Estimated by a model fitted to DFT

hafnium dioxide (Pca2_1), O–Mg defect pair (O_i–Mg_Hf) / ML-estimated HSE06 (remark: shallow levels aren't counted) / transition level above valence band (-2/-4) 2.72 eV
alpha-Al2O3 (R-3c), Fe on Al's site next to Zr on Al's site / ML-predicted HSE06 / binding energy (positive if they attract) (Fe_Al(-1) + Zr_Al(+1) → Fe_Al–Zr_Al(0)) 1.02 eV
zinc-blende ZnS (F-43m), Mg–Ag defect pair (MgZn–AgZn) / ML-estimated HSE06 (remark: shallow levels aren't counted) / transition level above valence band (0/-1) 0.64 eV
rhombohedral lanthanum aluminum oxide, Ga_i diffusion, q=+3 / estimated r2SCAN / migration barrier 0.93 eV
wurtzite aluminium nitride, Ga–As defect pair (GaN–AsAl) / ML-predicted HSE06 / binding energy (positive if they attract) (As_Al(+2) + Ga_N(+1) → As_Al–Ga_N(+3)) 0.16 eV
ZnTe (F-43m), Hf migration by the interstitial mechanism, zinc-blende, charge +2 / surrogate HSE06 / migration barrier 1.53 eV
beta-Ga2O3 (C2/m), Cu on Ga's site next to N on O's site / estimated HSE06 / binding energy (positive if they attract) (between neutral defects) 0.99 eV
c-boron monoarsenide, H–Na defect pair (H_i–Na_B) / estimated HSE06 / binding energy (positive if they attract) (Fermi level at the valence band's top) 1.41 eV
elemental silicon-I, Si–Fe defect pair (Si_i–Fe_Si) / estimated HSE06 (remark: shallow levels aren't counted) / transition level above valence band (0/-1) 1.13 eV
CaF2 (Fm-3m), Nb on Ca's site next to Sn on Ca's site / ML-predicted HSE06 / binding energy (positive if they attract) (between neutral defects) 0.68 eV
orthorhombic disilicon dinitride oxide, Cu_i diffusion, q=-1 / ML-r2SCAN / migration barrier 0.44 eV
diamond-cubic germanium, Pd–K defect pair (PdGe–KGe) / ML-estimated HSE06 / binding energy (positive if they attract) (K_Ge(-1) + Pd_Ge(-1) → K_Ge–Pd_Ge(-2)) 1.27 eV